- Ia-3 Tm2O3(110) on C2/m HgCdO2(010): ML-r²SCAN+rVV10 with HSE06 band edges (remark: 4f levels left out) band offset CBM(film) − CBM(substrate) 3.6 eV